Please note that all values here are machine-learned estimates of the indicated method's results, not actual calculations or measurements. Some random noise has been added.

Next is the nickel–phosphorus complex (Ni$_{\mathrm{i}}$–P$_{\mathrm{O}}$) in cubic O$_{3}$Y$_{2}$, where estimated HSE06 hybrid DFT puts the pairing energy (> 0 is attractive) for neutral defects at 4.38 eV.
According to estimated HSE06 hybrid DFT, the binding energy (positive if they attract) (between neutral defects) for the Na(Zn)–Mo(i) center in zinc-blende ZnSe equals about 2.98 eV.
With exchange and correlation described by estimated HSE06 hybrid DFT, the binding energy (positive if they attract) (between neutral defects) for a Sb dopant on an O site neighboring a Na interstitial defect in corundum (aluminum oxide) is 4.1 eV.
Result for Br on Sb's site next to interstitial B in zinc-blende GaSb (F-43m), estimated HSE06 hybrid DFT level, binding energy (neutral pair from neutral constituents, positive = bound): 2.14 eV.
In this work, the binding energy Eb (energy cost of separating the pair) for neutral pair from neutral constituents for In on Cd's site next to Mo on Cd's site in zinc-blende CdTe (F-43m) at the estimated HSE06 hybrid DFT level is about 0.3 eV.
When a pair made of a missing Cu atom and Sb substituting for Cu in dicopper oxide (Pn-3m, cubic) is treated with estimated HSE06 hybrid DFT, the association energy (neutral pair from neutral constituents, isolated defects minus complex) is about 2.1 eV.
The entry for Ag on Al's site next to As on O's site in rhombohedral LaAlO3 (R-3c) records the estimated HSE06 hybrid DFT binding energy (positive if they attract) (between neutral defects) as about 1.0 eV.
[estimated HSE06 hybrid DFT] The complex binding energy (energy released on pairing) for neutral defects for the Cd-Na pair (Cd_{Ga}–Na_{i}) in monoclinic InGaZnO4 (indium gallium zinc oxide) (P2/m, compositionally ordered alloy) is about 3.5 eV.
The predicted complex binding energy for neutral pair from neutral constituents (positive if bound) for a fluorine interstitial defect neighboring a boron interstitial defect in A-lanthanum oxide, using estimated HSE06 hybrid DFT, is 4.5 eV.
The estimated HSE06 hybrid DFT functional places the binding energy (separated minus paired, all defects neutral) for an added Fe atom on top of the layer in the first coordination shell of F occupying one Se site in 1L MoSe₂ at 2.1 eV.
For the association energy for neutral pair from neutral constituents (positive = bound) of Ta_Al-S_i in rhombohedral perovskite lanthanum aluminate, estimated HSE06 hybrid DFT yields 4.8 eV.
